Estimates for ideal, clean interfaces

crystal & theory & remark & ideal work of separation [J m⁻²] \\
\hline
film of cubic Cu (111) on orthorhombic ZnGeN2 (100) & ML-r²SCAN+rVV10 & this method failed a lab check: work of separation & 2.16 \\
film of orthorhombic YGe (010) on hexagonal Ti2AlN (0001) & ML-r²SCAN+rVV10 & - & 3.37 \\
film of hexagonal NiAs (10-10) on cubic BaO (100) & ML-r²SCAN+rVV10 & this method failed a lab check: work of separation & 0.72 \\
film of cubic BN (110) on tetragonal ZrO2 (100) & ML-r²SCAN+rVV10 & - & 2.38 \\
film of cubic V3Sn (100) on tetragonal TbVO4 (110) & ML-r²SCAN+rVV10 & this method failed a lab check: work of separation & 2.15 \\
film of tetragonal HfH2 (101) on cubic AuZn (111) & ML-r²SCAN+rVV10 & - & 2.04 \\
film of tetragonal Gd2BiO2 (001) on tetragonal NbRu (111) & ML-r²SCAN+rVV10 & - & 3.23 \\
film of tetragonal CuGaSe2 (101) on tetragonal ZnCN2 (110) & ML-r²SCAN+rVV10 & - & 1.09 \\
film of rhombohedral Pt2Te3 (0001) on hexagonal ZrNi3 (0001) & ML-r²SCAN+rVV10 & - & 1.86 \\
film of orthorhombic Ru5Si3 (110) on cubic Cr3Si (110) & ML-r²SCAN+rVV10 & - & 5.8 \\
film of tetragonal TaNi2 (001) on tetragonal Ti5Si4 (101) & ML-r²SCAN+rVV10 & - & 4.33 \\
I4/m Nb5Se4(100) on F-43m BeS(110) & ML-r²SCAN+rVV10 & this method failed a lab check: work of separation & 0.67 \\
film of cubic FeCo (110) on cubic Sc2O3 (110) & ML-r²SCAN+rVV10 & this method failed a lab check: work of separation & 1.26 \\
film of cubic LaMg (100) on orthorhombic TiGe2 (111) & ML-r²SCAN+rVV10 & - & 2.8 \\
film of cubic BaO (100) on orthorhombic AlInN2 (100) [wurtzite (11-20)] & ML-r²SCAN+rVV10 & - & 2.13 \\
film of tetragonal Gd2BiO2 (001) on tetragonal WB (001) & ML-r²SCAN+rVV10 & - & 2.95 \\
P4/nmm InBi(102) on P4/mmm PdHg(101) & ML-r²SCAN+rVV10 & - & 1.22 \\
I41/amd YSi2(001) on R-3m NaYS2(0001) & ML-r²SCAN+rVV10 & this method failed a lab check: work of separation & 0.4 \\
I-4 Cu2ZnSnS4(100) on P21/m HfSe3(001) & ML-r²SCAN+rVV10 & - & 0.19 \\
film of hexagonal InGaO3 (10-12) on tetragonal MgGeAs2 (110) & ML-r²SCAN+rVV10 & - & 1.37 \\
La (001) deposited on α-MoB-type WB (110) & ML-r²SCAN+rVV10 & this method has passed no lab check, and failed one on pairs that react & 2.91 \\
film of cubic TbHg (100) on tetragonal ZnAl2Te4 (100) & ML-r²SCAN+rVV10 & this method failed a lab check: work of separation & 1.7 \\
CuZn (110) deposited on N-terminated TaN (11−21) (ε-TaN type) & ML-r²SCAN+rVV10 & this method has passed no lab check, and failed one on pairs that react & 2.12 \\
film of cubic SrTl (111) on cubic Au (110) & ML-r²SCAN+rVV10 & - & 2.49 \\